Machine-learning estimates, not calculations

| Formula | Theory | Remark | Work of separation [J/m²] |
|---|---|---|---|
| Fddd TiSi2(001)/P-31m Ta2N(0001) | surrogate r2SCAN+rVV10 | - | 4.88 |
| P4/mmm MnIr(110)/F-43m ErNiSb(110) | surrogate r2SCAN+rVV10 | this method failed a lab check: work of separation | 3.16 |
| R-3m B6P(10-11) on F-43m GaSb(110) | surrogate r2SCAN+rVV10 | - | 2.12 |
| I41/amd MoB(001)/R-3m RbDyO2(10-14) | surrogate r2SCAN+rVV10 | this method failed a lab check: work of separation | 0.96 |
| P-3m1 MgI2(0001) on P63mc CdBr2(0001) [4H polytype] | surrogate r2SCAN+rVV10 | - | 0.22 |
| P2/c MgWO4(010) on P63mc AlN(10-10) | surrogate r2SCAN+rVV10 | - | 2.03 |
| Cmcm YSi(001) on Pm-3m ZrRh3(100) | surrogate r2SCAN+rVV10 | - | 4.13 |
| P63/mmc Ru2B3(10-10)/Pnnm Pd2B(010) | surrogate r2SCAN+rVV10 | - | 3.32 |
| Pm-3m PdCu3(100) on Pa-3 PtP2(100) | surrogate r2SCAN+rVV10 | this method failed a lab check: work of separation | 2.86 |
| P63/mmc NiSb(0001)/P63/mmc Zr2InN(0001) | surrogate r2SCAN+rVV10 | - | 4.55 |
| Fm-3m Al(110) on I4/m Zr5Te4(100) | surrogate r2SCAN+rVV10 | - | 0.74 |
| Pt(001) on CdF2(111) (fluorite structure) | surrogate r2SCAN+rVV10 | this method failed a lab check: a work of adhesion's change between two substrates | 0.73 |
| I4/mmm HfH2(101) on R-3c Cr2O3(01-12) | surrogate r2SCAN+rVV10 | this method failed a lab check: work of separation | 2.29 |
| Pnnm NiSb2(110)/P42/nmc Nb4O5(100) | surrogate r2SCAN+rVV10 | - | 2.65 |
| I4/mcm CoSn2(100)/Fd-3m LuIr2(111) | surrogate r2SCAN+rVV10 | - | 2.98 |
| Im-3m Mo(111)/P63/mmc Ti2GaN(0001) | surrogate r2SCAN+rVV10 | - | 4.4 |
| P63/mmc Cd(0001)/P63/mmc Hf(10-11) | surrogate r2SCAN+rVV10 | - | 2.5 |
| P42/mnm TiO2(100)/R-3m KLuS2(10-11) | surrogate r2SCAN+rVV10 | - | 0.35 |
| P63/mcm Hf5Al3N(0001)/Im-3m W(111) | surrogate r2SCAN+rVV10 | - | 5.39 |
| Fm-3m YH2(110)/R32 Ni3Se2(10-11) | surrogate r2SCAN+rVV10 | - | 1.64 |
| Pnnm Ti2Se(110)/F-43m BAs(110) | surrogate r2SCAN+rVV10 | this method failed a lab check: work of separation | 3.02 |
| P6/mmm TaB2(10-11)/I4/m Nb4N5(100) | surrogate r2SCAN+rVV10 | - | 2 |
| P63/mmc Ti2GaC(0001)/Pm-3m SrTiO3(100) | surrogate r2SCAN+rVV10 | this method failed a lab check: work of separation | 3.28 |
| Fm-3m Co2MnSi(110) on Pm-3m PrHg(100) | surrogate r2SCAN+rVV10 | - | 3.19 |